Estimates from a network trained on simulations for materials that may not exist (not first-principles results):

* NiCs$_2$O$_3$ (space group R$\bar{3}$m): ML-r2SCAN+U m$_e$* (∥ ab) 11.8 m_e
* ZnNp$_3$NaRb$_2$SiO$_{15}$ (space group R$\bar{3}$m): ML-r²SCAN m$_e$* (∥ ab) 29 m_e
* MgNa$_2$GeS$_4$ (space group I$\bar{4}$): ML-r2SCAN+rVV10 m$_e$* (∥ ab) 0.84 m_e
* WPdBaO$_6$ (space group P312): ML-r²SCAN m$_e$* (∥ ab) 2.77 m_e
* YFrSe$_2$ (space group R$\bar{3}$m): ML-r2SCAN+rVV10 m$_e$* (∥ ab) 0.43 m_e
* Ba4Cr2ZrS9 (space group P321): ML-r²SCAN m$_e$* (∥ ab) 8.0 m_e
* WCaRaO$_6$ (space group P312): ML-r²SCAN m$_e$* (∥ ab) 2.41 m_e
* Cs4PbCl6 (space group R-3c): ML-r2SCAN+rVV10 m$_e$* (∥ ab) 2.51 m_e